calcium metaniobate (CaNb2O6) in P-31m, vacant O site by ML-DD-RSH-CAM (remark: further charges may be stable) => (0/1-) level relative to the valence band maximum 5.38 eV
Er5Ga3/6H-SiC(0001) by ML-r2SCAN meta-GGA => interface energy per unit area 1.27 J/m²